Estimates, from a fitted model

# ML-estimated thermal conductivity [W/(m K)]; ML-estimated enthalpy of formation ΔH_f [eV/atom]
CeSbS2O: 0.91 -1.90
SmNiGe: 7.6 -0.79
Ag3TeS3: 0.84 -0.10
K3In2Ag3As4: 1.25 -0.38
CoClCaBiS3: 0.95 -1.13
MnCd2N2: 6.2 -0.06
K9BiTe6: 0.65 -1.03
Cd2Si: 7.4 0.02